Estimates for ideal, clean interfaces

TiB2(10-12) (P6/mmm) on a ZnGa2O4(100) (Fd-3m) substrate / estimated r2SCAN+rVV10 (remark: this method failed a lab check: work of separation) / W_sep 3.8 J m-2
Hf2S(10-10) (P63/mmc) on a NiAl(110) (Pm-3m) substrate / estimated r2SCAN+rVV10 / W_sep 2.5 J m-2
Zr3Te(110) (I-4) on a MoC(10-11) (P-6m2) substrate / estimated r2SCAN+rVV10 / W_sep 4.3 J m-2
P4/mbm Mo3B2(201) on F-43m InP(110) / estimated r2SCAN+rVV10 (remark: this method failed a lab check: work of separation) / W_sep 2.3 J m-2
film of Nb(110) on Y2O3(110) / estimated r2SCAN+rVV10 (remark: this method failed a lab check: a work of adhesion's change between two substrates) / W_sep 1.7 J m-2
In(001) (I4/mmm) on a Pt2Ge3(201) (Pnma) substrate / estimated r2SCAN+rVV10 / W_sep 1.7 J m-2
ThP(100) (Fm-3m) on a NiF2(100) (P42/mnm) substrate / estimated r2SCAN+rVV10 (remark: this method failed a lab check: work of separation) / W_sep 0.8 J m-2
TiSi2(001) (Fddd) on an YPt3(110) (Pm-3m) substrate / estimated r2SCAN+rVV10 / W_sep 4.5 J m-2
LaCuOS(102) (P4/nmm) on a Ge(110) (Fd-3m) substrate / estimated r2SCAN+rVV10 / W_sep 1.2 J m-2
Cmcm TaB(010) on I41/amd Sn(110) / estimated r2SCAN+rVV10 / W_sep 3.5 J m-2
P6/mmm ThNi2(10-11) on R-3 MgTiO3(01-12) / estimated r2SCAN+rVV10 (remark: this method failed a lab check: work of separation) / W_sep 1.9 J m-2
TiRe(100) (Pm-3m) on a SrCl2(111) (Fm-3m) substrate / estimated r2SCAN+rVV10 (remark: this method failed a lab check: work of separation) / W_sep 0.6 J m-2